Estimates from a network trained on simulations for materials that may not exist (not first-principles results):

Calculations on amorphous silicon indium tin oxide (In/(Si+In+Sn) = 0.32, Sn/(Si+In+Sn) = 0.17) with ML-r2SCAN (remark: a learned potential made the glass) yield a total dielectric constant (electronic + ionic) of 9. With ML-HSE06, we obtain for La3Y3Te4AuI (Imm2) an estimated VBM–CBM gap of 0.0 eV.